formula	functional	remark	Schottky barrier height for electrons [eV]
Ni on top of β-Ga$_{2}$O$_{3}$(001)	ML-r2SCAN with HSE06 band edges	this method failed a lab check	1.06
YIn$_{3}$ on top of Si(001)	ML-r2SCAN with HSE06 band edges	this method failed a lab check	0.16
Mo3Os on BP(001)	ML-r2SCAN with HSE06 band edges	this method failed a lab check	1.15
YCo$_{2}$ on top of diamond(110)	ML-r2SCAN with HSE06 band edges	this method failed a lab check	4.05
TiAl2 on CdZnTe2(110)	ML-r2SCAN with HSE06 band edges	this method failed a lab check	0.48
AuGa on SiGe(110)	ML-r2SCAN with HSE06 band edges	this method failed a lab check	0.87
ZrOs on InGaP2(110)	ML-r2SCAN with HSE06 band edges	this method failed a lab check	0.68
Hf on top of diamond(001)	ML-r2SCAN with HSE06 band edges	this method failed a lab check	3.83
YSi on top of AlGaN$_{2}$(000$\bar{1}$)	ML-r2SCAN with HSE06 band edges	this method failed a lab check	1.85
PdCu3 on AlN(0001)	ML-r2SCAN with HSE06 band edges	this method failed a lab check	2.73
Ag$_{3}$Sb on top of Si(001), with Au segregated at the interface	ML-r2SCAN with HSE06 band edges	this method failed a lab check	0.60
NbPd$_{3}$ on top of 4H-SiC(000$\bar{1}$)	ML-r2SCAN with HSE06 band edges	this method failed a lab check	1.18
NbPtSi on top of InGaAs$_{2}$(110)	ML-r2SCAN with HSE06 band edges	this method failed a lab check	-0.08
Rh$_{3}$Se$_{8}$ on top of 4H-SiC(000$\bar{1}$)	ML-r2SCAN with HSE06 band edges	this method failed a lab check	1.80
Nb3Te on 6H-SiC(0001)	ML-r2SCAN with HSE06 band edges	this method failed a lab check	0.73
V$_{2}$Ga$_{5}$ on top of Si(001), with W segregated at the interface	ML-r2SCAN with HSE06 band edges	this method failed a lab check	0.54